README: all listed values are machine-learned estimates of what the stated method would give and should not be cited as calculations or measurements. Some random noise has been added.

Turning to a monovacancy with one Zn substituted in its first shell in Si after capturing interstitial Nb, the estimated HSE06 neutral-interstitial binding energy amounts to 2.77 eV.
Modelling the 1NN complex of one Sr atom in place of a host Si atom with a single Sc interstitial in SiGe, ordered as zinc blende (the real alloy is random) with estimated HSE06, one finds that the binding energy (separated minus paired, all defects neutral) is 2.8 eV.
The estimated r2SCAN result for the solute segregation energy (energy with the dopant at its preferred interface site less that with it in the semiconductor) of Al at an interstitial site at the interface of Si(110) with an overlayer of ErSi (remark: an idealized interface) is -1.5 eV.
The estimated r2SCAN interfacial segregation energy (energy at the preferred interface site, taking the semiconductor interior as zero) for one Be atom in place of a host Ge atom at the interface of Ge(111) with an overlayer of WNi4 (remark: an idealized interface) is about -1.3 eV.
The estimated r2SCAN result for the solute segregation energy (energy with the dopant at its preferred interface site less that with it in the semiconductor) of S occupying one Si site at the plane of contact between ZrVSi (relaxed from COD 9008332) and SiGe(110) (remark: an idealized interface) is -3.29 eV.
Next is silicon containing one Pd atom in an interstitial position attached to a cluster of three Sn substituted next to a vacancy, where estimated HSE06 puts the sequential binding energy (energy with which the preformed neutral cluster holds one further neutral interstitial) at 1.9 eV.
Within estimated r2SCAN+rVV10, the interfacial work of separation (both surfaces relaxed, impurity retained by the one that binds it more strongly) for the Cu(001)/V2C(111) (ζ-Fe2N structure) stack with F impurities at 4.5e14 cm⁻² between the layers (remark: this method has passed no lab check, and failed one on pairs that react) comes to 1.5 J/m².
The estimated r2SCAN+rVV10 value of the relaxed separation energy per unit area for rutile-type MgF2(110) coated with Pb(111), with Mn at a coverage of 0.43 ML at the boundary (remark: this method failed a lab check: a work of adhesion's change between two substrates) is about 0.44 J/m2.
The estimated HSE06 number for the binding energy (separated minus paired, all defects neutral) of a single Zr interstitial adjacent to one N atom in place of a host Ge atom in SiGe, ordered as zinc blende (the real alloy is random) is 2.4 eV.
With the estimated r2SCAN functional, the segregation energy per dopant atom for a single Zn atom replacing Si at the interface of NbAl3 on Si(001) (remark: an idealized interface) works out to -1.7 eV.
For the C_Ge substitutional defect directly beside Zr occupying one Ge site in SiGe, ordered as zinc blende (the real alloy is random), the defect binding energy (pair and separate parts all uncharged, positive means bound) at the estimated HSE06 level of theory is 0.35 eV.
The binding energy (neutral pair relative to its separate neutral parts, positive if bound) obtained with estimated HSE06 for the nearest-neighbour pair of the Li-on-Al substitution and the V_Al defect in θ-Al2O3 is about 2.3 eV.
